| formula | symmetry | system | theory | remark | result |
|---|---|---|---|---|---|
| P63/mmc NiSb(10-10) on F-43m GaSb(110) | - | - | ML-r2SCAN+rVV10 with HSE06 band edges | this method failed a lab check | electron barrier 0.57 eV |
| LaRbP4O12 | P21/c | - | ML-HSE06 hybrid DFT | - | predicted band gap 7.64 eV |
| Ag3GeTe4 | Pm-3m | - | ML-r2SCAN meta-GGA | - | phonon-limited resistivity at 300 K 30.8 μΩ cm |
| SrNaBrCl4 | Pnma | - | ML-HSEsol | without LO-TO splitting | highest zone-center phonon frequency 282 cm-1 |
| MgIn7Bi8Sb8Pd8 | I4/mmm | (110) surface | ML-r2SCAN+rVV10 | - | surface energy 0.72 J/m2 |
| BAs (110) with a Zr2Rh overlayer | - | - | ML-r2SCAN meta-GGA | - | interface energy -0.16 J/m² |
| Ba3VInO7 | P3m1 | - | ML-r2SCAN+U | - | bulk modulus 83 GPa |
| GdCuO2 | R-3m | (10-14) surface, from the bulk band edges | ML-HSE06 hybrid DFT | - | ionization energy 5.40 eV |
| AgScN2(10-13) surface | P63/mmc | - | ML-GGA-PBEsol | - | surface energy 1.11 J/m2 |
| PtRh3Ca2Si4 | P-4m2 | - | ML-r2SCAN, quasi-harmonic to first order | - | mean linear thermal expansion at 300 K by r2SCAN 10.0 10⁻⁶/K |
| In0.375Ga0.625As0.0625Sb0.9375–HgCdS (31.25% Hg) heterointerface (substrate: InP(110)) | - | - | ML-HSE06+SOC | this method failed a lab check | hole barrier from the first layer into the second 1.98 eV |
| SrCa2ZrSn2O9 | P-1 | - | ML-HSE06 hybrid DFT | - | predicted band gap 5.07 eV |